Output of a DFT surrogate for materials that may not exist

Li dissolved in Ir at 500 K by ML-r²SCAN → grain-boundary segregation free energy ΔG_seg -0.38 eV
ScTiB4 (P6/mmm), B and Ti on each other's sites, charge: 0 by ML-r²SCAN → defect formation energy E_form of a closely spaced antisite pair 10.19 eV
a-Hf67N33 by ML-r²SCAN (remark: a learned potential made the glass; the modulus is about 15% above a fully relaxed glass's) → Young's modulus 173 GPa
a-Hf0.6Sr0.4O1.6 by ML-r2SCAN+rVV10 (remark: a learned potential made the glass) → dens. 7.28 g/cc
(010) orthorhombic PWO surface (Pnna, no. 52), from the bulk band edges by ML-r²SCAN → ionization potential (IP) 5.37 eV
ScGa on a H-terminated diamond(100) substrate by ML-r2SCAN with HSE06 band edges (remark: this method failed a lab check) → electron barrier height 4.43 eV
LiGa6Si (Imma) by ML-HSE → estimated band gap 0.56 eV
(10-12) hexagonal Tl2HfSi3O9 surface (P6_3/m, no. 176) by ML-r²SCAN → ionization potential (IP) 6.02 eV
Ba3ZnSi3 (Imm2) by ML-r²SCAN → modulus of rigidity 24.5 GPa
Tm on a GaP(100) substrate by ML-r²SCAN → interface energy -3.26 J m-2
Nb0.7Zr0.3O2.35/4H-SiC gate stack by ML-r2SCAN with hybrid band edges (remark: a learned potential made the glass; this method failed a lab check) → conduction-band offset ΔE_c (Nb0.7Zr0.3O2.35 minus 4H-SiC) -0.15 eV
hexagonal LaMg7AlOs3Rh3 (P-6m2, no. 187) by ML-r²SCAN → bulk modulus K 109 GPa
triclinic Al3Si2Se2Cl3O11 (P-1, no. 2), temperature: 300 K by ML-r²SCAN → κ_L (isotopically pure) 6.6 W m-1 K-1
orthorhombic Tl2HgSe2 (Pbam, no. 55), hydrogen interstitial (H_i) by ML-r2SCAN with HSE06 band edges (remark: further charges may be stable) → acceptor level (-/0) above E_v 0.79 eV
orthorhombic Rb2Pd3Se4 (Fddd, no. 70), hydrogen interstitial (H_i) by ML-r2SCAN+rVV10 with HSE06 band edges (remark: further charges may be stable) → donor level (0/+) above E_v 0.90 eV
monoclinic K2Sr2UO6 (C2/m, no. 12), temperature: 300 K by ML-r²SCAN → κ_L (isotopically pure) 3.02 W m-1 K-1
CaCu3V4O12 (R-3) by ML-r2SCAN+U → plasma energy 1.37 eV
Y5ScRu6 (Immm) by ML-r²SCAN → plasma energy 6.08 eV
triclinic MgSbO3Te·2H2O (P-1, no. 2) by ML-r2SCAN and r2SCAN+rVV10 → high-frequency relative permittivity 3.50
RbZn4As2P (P4/mmm) by ML-r²SCAN → static relative permittivity 23.0
(011) orthorhombic BaCu2SnTe4 surface (Ama2, no. 40), from the bulk band edges by ML-HSE → ionization potential (IP) 5.02 eV
MgEr on a Ge(110) substrate by ML-r2SCAN with HSE06 band edges (remark: this method failed a lab check; 4f levels left out) → electron barrier height 0.55 eV
La4Sc3InO12 (P21/c) by ML-r²SCAN → high-frequency relative permittivity 4.56
La3Y5Am2O20 (Cc) by ML-r²SCAN → bulk modulus K 141 GPa